Every entry in this file is a machine-learned estimate of what the listed functional would return, not a calculated or measured result. Some random noise has been added.

[estimated HSE06] The pair stabilization energy (energy saved by combining two neutral defects into a neutral complex) for F on the O sublattice in the first coordination shell of a single C interstitial in monoclinic HfO2 is about 1.8 eV.
Within the estimated HSE06 approximation, the pair binding strength (energy by which the neutral pair lies below its separate neutral constituents) for one Li atom in an interstitial position and Mg on the Sn sublattice side by side in litharge-type SnO takes the value 0.79 eV.
For a system consisting of a single Cl atom replacing As and an interstitial Sc atom in adjacent positions in the zinc-blende AlAs lattice, the estimated HSE06 pair dissociation energy (energy needed to split the neutral pair into isolated neutral defects) is about 0.05 eV.
Using estimated HSE06, we find that the neutral-state binding energy for TiO2 (P42/mnm) with C at a site normally held by O sitting right next to the Ag interstitial is about 1.7 eV.
[estimated HSE06] The association energy (energy released on pairing, with all species neutral) for one Br atom in place of a host Se atom and one C atom in place of a host Se atom side by side in monolayer MoSe2 is 1.5 eV.
